Estimates, from a fitted model

GdCd2Bi2 is associated with an ML-estimated lattice thermal conductivity of 1.9 W/mK.
Keep in mind that the ML-estimated polycrystalline bulk modulus of Sm2V2ZnS9 is 67 GPa.
Short answer: ML-estimated ΔH_f of Cs2Li3FeO4 is -1.79 eV/atom.
The ML-estimated band gap of YAg3P1.98V0.02S8 is generally given as 2.5 eV.